Properties predicted by machine learning for real and hypothetical materials (not first-principles results).

crystal	space group	case	theory	κ$_L$ (isotopically pure) [W/m·K]
NaSbTeO$_6$	P$\bar{3}$1c	at 300 kelvin	ML-r2SCAN meta-GGA	8.7
CrUGeSe$_4$	Cm	at 300 kelvin	ML-r2SCAN meta-GGA	1.61